Predictions of a model fitted to DFT (not calculations)

Compound, Symmetry, Case, Functional, Remark, Result
SiO2 (silicon(IV) oxide), "P4_2/mnm, no. 136", "(001) surface, from the bulk band edges", ML-HSE06, -, ionization energy 8.78 eV
Zr (zirconium), "P6_3/mmc, no. 194", single gold impurity atom, ML-r2SCAN, -, heat of solution with respect to the pure elemental solute -0.70 eV
PtZrSc, "Cmcm, no. 63", -, ML-r2SCAN, -, ω_p 3.45 eV
Sn2ThO4, "I4/mmm, no. 139", -, ML-r2SCAN+U, -, electron effective mass m* 0.40 mₑ
Sr3Ge4Ir2Pt6Rh, "I4/mmm, no. 139", -, ML-r2SCAN, -, shear modulus 53 GPa
GaAlMgS4, "I-4, no. 82", -, ML-r2SCAN and r2SCAN+rVV10, -, ε_∞ 4.49
"amorphous TiO2-In2O3-HfO2 (20.5 mol% HfO2 and 13.6 mol% In2O3, balance TiO2)", -, -, ML-r2SCAN with HSE06's shift, a learned potential made the glass; this method failed a lab check, estimated Tauc band gap 4.06 eV
VN(100) contact to ML MoS2, -, -, ML-r2SCAN+rVV10 with HSE06 band edges, this method failed a lab check, n-type Schottky barrier 0.22 eV
EuF3 (europic fluoride), "P-3c1, no. 165", Eu interstitial, ML-HSE06, further charges may be stable, (+/0) level relative to the valence band maximum 4.76 eV
"P63/mmc CuScO2(10-10) on Pmc21 InGaN2(100) [wurtzite (11-20)], fit 3", -, -, ML-r2SCAN+rVV10 with HSE06 band edges, -, VBO (CuScO2 relative to InGaN2) 0.05 eV
MgAl4Zn3Ge8Se16, I-42m, -, ML-GW (G0W0@r2SCAN), -, estimated E_gap 1.47 eV
Ti7Hf24PdO64, "Cm, no. 8", -, ML-r2SCAN, -, ε_∞ 5.12